Predictions of a model fitted to DFT for known or invented materials.

compound; symmetry; system; theory; remark; result
amorphous Al57Sb30Ta13 oxide; -; -; ML-r2SCAN; a learned potential made the glass; estimated band gap including tail states 3.3 eV
Nb4Ti4Cu3O21; C2/c; -; ML-r2SCAN; -; estimated energy gap 1.0 eV
BiLa3O4Se3; Amm2; -; ML-r2SCAN, with HSE06's ε∞; -; static dielectric constant κ 44
amorphous Si37O43N20 at 2.359 g/cm³; -; -; ML-r2SCAN; a learned potential made the glass; low-frequency dielectric constant 5.0
MgCr2O7 (magnesium bichromate); Pa-3; -; ML-r2SCAN; without LO-TO splitting; highest optical phonon frequency at Γ 1071 1/cm
InI(111) [Cmcm]/IrO2(110) [P4_2/mnm] stack; -; -; ML-r2SCAN+rVV10; this method failed a lab check; work of interfacial separation 1.6 J/m2
Sn3PdMg(110) slab; I4mm; -; ML-RPBE; -; energy of oxygen adsorption with the revised Perdew–Burke–Ernzerhof (RPBE) functional -0.2 eV
SrPd2Ge2; I4/mmm; (103) surface; ML-RPBE; -; energy of nitrogen adsorption with the revised Perdew–Burke–Ernzerhof (RPBE) functional 0.6 eV